Estimated by a model fitted to DFT

Calculations on a complex of the Cr interstitial and a vacancy on the C sublattice at nearest-neighbour separation in 4H-SiC with surrogate HSE06 (remark: shallow levels aren't counted) yield a E_C − ε(0/-1) of 0.67 eV.
Calculations on a single As atom replacing Hf directly beside the Ni interstitial in polar orthorhombic HfO2 (Pca21) with estimated HSE06 (remark: shallow levels aren't counted) yield a ε(-1/-3) measured down from the conduction band edge of 1.38 eV.
Calculations on the As_N-Sn_Al complex in wurtzite AlN with estimated HSE06 (remark: shallow levels aren't counted) yield a depth of the +4/+3 level below the CBM of 5.56 eV.